Calculated results with some random noise added

Q: What does approximate HSE06 give for Al(Ga)–Mg(Ga) in monoclinic gallium oxide?
A: The binding energy Eb for Al(Ga)^× + Mg(Ga)^• → (Al(Ga)-Mg(Ga))^• (energy cost of separating the pair) is -0.05 eV.